Estimates from a network trained on simulations.

amorphous SiO₂ covered by crystalline WC by ML-r2SCAN meta-GGA (remark: a learned potential made the glass; this method failed a lab check) → EWF 4.24 eV
V₂N/c-BN(110) by ML-r²SCAN with HSE06 band edges (remark: this method failed a lab check) → electron injection barrier 3.17 eV
interface of GaAsSb (31.25% Sb) with InGaAs (62.5% In) grown on GaP₀.₅Sb₀.₅(001) by ML-HSE06+SOC (remark: this method failed a lab check) → conduction band offset of In₀.₆₂₅Ga₀.₃₇₅As with respect to GaAs₀.₆₈₇₅Sb₀.₃₁₂₅ -0.45 eV
intermetallic NbW₈Cd(3 1 0) surface [C2/m, no. 12] by an ML model of the study of adsorption in HSE06+D4 (starting from r²SCAN's structures) → HSE06-D4 Ead of Cl -2.46 eV
Li14HfZr7Se23S [I-4m2] by ML-r2SCAN meta-GGA → G 26.6 GPa
B₂FeNiO₆ [R-3, no. 148] by ML-r²SCAN+U → Drude plasma energy ħΩ_p 1.71 eV
CoAl(110) coating on SiO₂(111) (α-cristobalite structure) by ML-r²SCAN+rVV10 with HSE06 band edges → electron injection barrier 4.55 eV
ordered Rb₀.₅K₀.₅AlSi [R3, no. 146] by ML-HSE06 hybrid DFT → estimated band gap Eg 0.50 eV
ZnBPS [Pmn21] by ML-HSE06 hybrid DFT → formation energy from the elements -0.49 eV atom⁻¹
BiGaO3 [P21/c] by ML-HSE06 hybrid DFT → estimated band gap Eg 4.13 eV
crystalline HfZr on amorphous Al2O3 by ML-r2SCAN meta-GGA (remark: a learned potential made the glass; this method failed a lab check) → EWF 3.63 eV
Ag2HgSnO4 [Pmn21] by ML-r²SCAN+rVV10 (remark: without LO-TO splitting) → highest phonon wavenumber at q = 0 (without LO–TO splitting) 633 cm-1
intermetallic EuHgAl [P6₃mc, no. 186], neutral Hg vacancy, Hg-rich growth conditions by ML-r2SCAN meta-GGA → formation energy E_f 1.66 eV
interface of Ba₀.₅Sr₀.₅HfO₃ with PbZr₀.₅Hf₀.₅O₃ grown on BaSnO₃(001) by an ML model of a dielectric-dependent hybrid+SOC (remark: this method failed a lab check) → conduction band offset of PbZr₀.₅Hf₀.₅O₃ with respect to Ba₀.₅Sr₀.₅HfO₃ -1.38 eV
Cu(110)–ML PdS₂ interface by ML-r²SCAN+rVV10 with HSE06 band edges (remark: this method failed a lab check) → electron injection barrier 0.57 eV
zinc molybdenum oxide (Zn₃Mo₂O₉) [P2₁/m, no. 11], Hf at an interstitial site by an ML model of the study of a defect (r²SCAN, against HSE06's band edges) (remark: further charges may be stable) → E_f(defect) at EF = (EV + EC)/2 for the most favorable chemical potentials 3.02 eV
rhombohedral Fe₂O₃(01-12) deposited on cubic CsAu(100) by ML-r²SCAN+rVV10 with HSE06 band edges → valence band offset of Fe₂O₃ with respect to CsAu -1.38 eV
AgFO₄Ru [C2/m, no. 12] by ML-r2SCAN meta-GGA → hole effective mass mh* 2.05 m_e
yttrium tantalum germanide (YTaGe) [P4/nmm, no. 129] by ML-r2SCAN meta-GGA → Drude plasma energy ħΩ_p 3.59 eV
intermetallic Ta₃Cr [Fm-3m, no. 225] by ML-r2SCAN meta-GGA → average linear thermal expansion coefficient at 300 K 6.7 ppm/°C
ordered Mg₀.₅Hg₀.₅Ni₂P₂ [P3m1, no. 156] by ML-r2SCAN meta-GGA → ρ(300 K) 29.6 micro-ohm cm
trigonal Ta₂C(0001) contact on trigonal CaMg₂N₂(10-11), lattice match 2 by ML-r²SCAN+rVV10 with HSE06 band edges (remark: this method failed a lab check) → electron injection barrier 1.80 eV
GaAs/In0.5Ga0.5As on GaAs(001) by ML-HSE06+SOC (remark: this method failed a lab check) → conduction band offset of In₀.₅Ga₀.₅As with respect to GaAs -0.35 eV
amorphous Si69Zr31 oxide by ML-r²SCAN with HSE06's shift (remark: a learned potential made the glass; this method failed a lab check) → estimated Tauc band gap 5.86 eV